Approximate values from a learned model for known or invented materials (not calculations)

an ML model of a dielectric-dependent hybrid + spin-orbit coupling gives the interface of LaGa₀.₂₅In₀.₇₅O₃ with Ba₀.₅Sr₀.₅ZrO₃ on KNbO₃(001) (remark: this method failed a lab check) a barrier height for holes going from the first layer to the second layer of 0.64 eV. an ML model of a dielectric-dependent hybrid + spin-orbit coupling gives the interface of LaYO₃ with LaLuO₃ on PbSnO₃(001) (remark: this method failed a lab check) a barrier height for holes going from the first layer to the second layer of -0.36 eV. an ML model of a dielectric-dependent hybrid + spin-orbit coupling gives the interface of SrZr₀.₂₅Hf₀.₇₅O₃ with Sr₀.₅Pb₀.₅Hf₀.₂₅Ti₀.₇₅O₃ on KTaO₃(001) (remark: this method failed a lab check) a barrier height for holes going from the first layer to the second layer of -1.36 eV. an ML model of a dielectric-dependent hybrid + spin-orbit coupling predicts that the interface of NaNbO₃ with CaSnO₃ on La₀.₅Bi₀.₅Ga₀.₇₅Sc₀.₂₅O₃(001) (remark: this method failed a lab check) has a barrier height for holes going from the first layer to the second layer of 0.69 eV. an ML model of a dielectric-dependent hybrid + spin-orbit coupling predicts that Y0.5Bi0.5ScO3/PbZr0.5Ti0.5O3 on SrTiO3(001) (remark: this method failed a lab check) has a barrier height for holes going from the first layer to the second layer of 0.08 eV. an ML model of a dielectric-dependent hybrid + spin-orbit coupling gives the interface of LaLuO₃ with LaScO₃ on K₀.₅Ag₀.₅TaO₃(001) (remark: this method failed a lab check) a barrier height for holes going from the first layer to the second layer of 0.39 eV. an ML model of a dielectric-dependent hybrid + spin-orbit coupling predicts that the interface of β-Al₁.₂₅In₀.₂₅Ga₀.₅O₃ with β-Al₁.₅Ga₀.₅O₃ on β-Ga₂O₃(010) (remark: this method failed a lab check) has a barrier height for holes going from the first layer to the second layer of -0.02 eV. an ML model of a dielectric-dependent hybrid + spin-orbit coupling predicts that the interface of SrSnO₃ with CaSnO₃ on KNbO₃(001) (remark: this method failed a lab check) has a barrier height for holes going from the first layer to the second layer of 0.06 eV. an ML model of a dielectric-dependent hybrid + spin-orbit coupling gives CaHf0.75Sn0.25O3/AgNbO3 on PbSnO3(001) (remark: this method failed a lab check) a barrier height for holes going from the first layer to the second layer of -1.34 eV. an ML model of a dielectric-dependent hybrid + spin-orbit coupling gives the interface of β-Al₀.₇₅In₀.₅Ga₀.₇₅O₃ with β-Al₀.₂₅In₀.₂₅Ga₁.₅O₃ on β-Al₁.₂₅In₀.₅Ga₀.₂₅O₃(001) (remark: this method failed a lab check) a barrier height for holes going from the first layer to the second layer of 0.05 eV. an ML model of a dielectric-dependent hybrid + spin-orbit coupling gives β-Al1.25In0.5Ga0.25O3/β-In0.25Ga1.75O3 on β-AlGaO3(−201) (remark: this method failed a lab check) a barrier height for holes going from the first layer to the second layer of -0.03 eV. an ML model of a dielectric-dependent hybrid + spin-orbit coupling predicts that Ba0.5Sr0.5TiO3/Ca0.5Pb0.5Hf0.75Ti0.25O3 on BaSnO3(001) (remark: this method failed a lab check) has a barrier height for holes going from the first layer to the second layer of -0.57 eV. an ML model of a dielectric-dependent hybrid + spin-orbit coupling gives SrZrO3/La0.5Bi0.5InO3 on Ba0.5Ca0.5Hf0.75Ge0.25O3(001) (remark: this method failed a lab check) a barrier height for holes going from the first layer to the second layer of -1.23 eV. an ML model of a dielectric-dependent hybrid + spin-orbit coupling predicts that PbTiO3/Na0.5Ag0.5TaO3 on LaAl0.5In0.5O3(001) (remark: this method failed a lab check) has a barrier height for holes going from the first layer to the second layer of 0.71 eV. an ML model of a dielectric-dependent hybrid + spin-orbit coupling predicts that the interface of NaSbO₃ with KTa₀.₇₅Nb₀.₂₅O₃ on Ba₀.₅Ca₀.₅HfO₃(001) (remark: this method failed a lab check) has a barrier height for holes going from the first layer to the second layer of -0.38 eV. an ML model of a dielectric-dependent hybrid + spin-orbit coupling gives KNbO3/K0.5Ag0.5Ta0.25Nb0.75O3 on BaTiO3(001) (remark: this method failed a lab check) a barrier height for holes going from the first layer to the second layer of -0.22 eV. an ML model of a dielectric-dependent hybrid + spin-orbit coupling gives the interface of Sr₀.₅Ca₀.₅HfO₃ with K₀.₅Ag₀.₅NbO₃ on SrTiO₃(001) (remark: this method failed a lab check) a barrier height for holes going from the first layer to the second layer of -0.83 eV. an ML model of a dielectric-dependent hybrid + spin-orbit coupling predicts that the interface of β-Ga₂O₃ with β-Al₁.₅Ga₀.₅O₃ on β-Al₀.₅In₀.₅GaO₃(010) (remark: this method failed a lab check) has a barrier height for holes going from the first layer to the second layer of 0.17 eV. an ML model of a dielectric-dependent hybrid + spin-orbit coupling predicts that the interface of SrSnO₃ with BaTi₀.₂₅Ge₀.₇₅O₃ on CaZr₀.₅Hf₀.₅O₃(001) (remark: this method failed a lab check) has a barrier height for holes going from the first layer to the second layer of -0.88 eV. an ML model of a dielectric-dependent hybrid + spin-orbit coupling predicts that the interface of PbZr₀.₅Hf₀.₅O₃ with LaScO₃ on Ba₀.₅Sr₀.₅TiO₃(001) (remark: this method failed a lab check) has a barrier height for holes going from the first layer to the second layer of 0.77 eV. an ML model of a dielectric-dependent hybrid + spin-orbit coupling gives the interface of β-Al₀.₇₅Ga₁.₂₅O₃ with β-Al₀.₅In₀.₅GaO₃ on β-Al₀.₅Ga₁.₅O₃(001) (remark: this method failed a lab check) a barrier height for holes going from the first layer to the second layer of -0.35 eV. an ML model of a dielectric-dependent hybrid + spin-orbit coupling gives the interface of SrGeO₃ with BaSnO₃ on SrZrO₃(001) (remark: this method failed a lab check) a barrier height for holes going from the first layer to the second layer of 0.85 eV. an ML model of a dielectric-dependent hybrid + spin-orbit coupling gives the interface of β-Ga₂O₃ with β-Al₀.₅In₀.₅GaO₃ on β-AlGaO₃(010) (remark: this method failed a lab check) a barrier height for holes going from the first layer to the second layer of -0.29 eV. an ML model of a dielectric-dependent hybrid + spin-orbit coupling predicts that the interface of LaAl₀.₇₅Lu₀.₂₅O₃ with PbSn₀.₅Ti₀.₅O₃ on SrTiO₃(001) (remark: this method failed a lab check) has a barrier height for holes going from the first layer to the second layer of -0.65 eV.